Learned estimates of DFT results for possibly hypothetical materials:

Task: estimate the ML-r2SCAN+rVV10 with HSE06 band edges result for the rhombohedral RbTbS2(0001)/monoclinic Cu2SiS3(010) heterojunction, fit 2 (remark: 4f levels left out).
Answer: VBM of RbTbS2 relative to Cu2SiS3 1.62 eV

Task: estimate the ML-DFT-HSE06 result for tetragonal CuCd2GaSe4(101) (I-42m) (from the bulk band edges).
Answer: IP 5.82 eV

Q: What does ML-DFT-r2SCAN give for monoclinic Si6Ge5Bi (Cm)?
A: The shear modulus is 33.8 GPa.

Q: What does ML-HSE06 + SOC give for a Zn0.5Mg0.5Se/In0.4375Ga0.5625As0.875P0.125 heterostructure on GaSb(001) (remark: this method failed a lab check)?
A: The CBM of In0.4375Ga0.5625As0.875P0.125 relative to Zn0.5Mg0.5Se is -0.84 eV.

Task: estimate the ML-r2SCAN+rVV10 result for monolayer GeS on 1T-TaS2.
Answer: unrelaxed W_sep 0.33 J m-2

Task: estimate the ML-DFT-PBEsol result for tetragonal TaMoN(001) (P4/nmm).
Answer: vacuum work function 2.72 eV

Task: estimate the ML-DFT-r2SCAN result for a-SiO2/a-HfO2 (oxide layer: 50% Ra + 50% Yb, 3.6×10¹⁴ cations/cm²) (remark: a learned potential made the glass; this method failed a lab check; the HfO2 is largely crystalline).
Answer: threshold-voltage change (ΔV_TH) -0.773 V

Task: estimate the ML-DFT-PBEsol result for hexagonal Be3Nb4V2SiGe3(0001) (P63/mmc).
Answer: vacuum work function 4.06 eV

Task: estimate the ML-DFT-r2SCAN result for monoclinic La8CoCu2 (C2/m).
Answer: estimated electronic band gap 0.00 eV

Q: What does ML-DFT-r2SCAN give for orthorhombic La3ZnZrSe7 (P212121)?
A: The formation energy from the elements is -1.92 eV per atom.

Task: estimate the ML-DFT-r2SCAN result for the (100) surface of Sr2CdWO6 (I4/m).
Answer: surface formation energy 1.02 J m-2

Q: What does ML-r2SCAN+rVV10 with HSE06 band edges give for a monoclinic Hf2Te(001) contact to hexagonal AlN(11-20) (remark: this method failed a lab check)?
A: The n-SBH is 2.47 eV.

Task: estimate the ML-r2SCAN+rVV10 with HSE06 band edges result for Sn(100) in contact with C(001) (diamond structure).
Answer: n-SBH 4.43 eV

Q: What does ML-DFT-r2SCAN give for orthorhombic Mn3Ga6Te8S4 (Ibam) (at 300 K)?
A: The lattice thermal conductivity κ_l in the absence of isotopic disorder is 2.53 W m⁻¹ K⁻¹.

Q: What does ML-r2SCAN+rVV10 give for orthorhombic AlGa4Sb5 (Imm2)?
A: The isotope-pure κ_ph at T = 300 K, averaged over directions (BTE, r2SCAN) is 33 W m⁻¹ K⁻¹.

Task: estimate the ML-DFT-HSE06 result for non-crystalline Si0.67Ta0.33OxNy (N/(N+O) = 0.18) (remark: a learned potential made the glass).
Answer: estimated E_gap (incl. tail states) 3.64 eV